Formula  Functional  Remark  ΔVt [V]
amorphous SiO2/HfO2 with an oxide layer of 75% Tb and 25% Li  ML-r2SCAN meta-GGA  a learned potential made the glass; this method failed a lab check; the HfO2 is largely crystalline  -0.589
amorphous SiO2–HfO2 dielectric stack incorporating a layer of Be–Ce–O with cation fractions of 75% Be and 25% Ce  ML-r2SCAN meta-GGA  a learned potential made the glass; this method failed a lab check; the HfO2 is largely crystalline  -0.150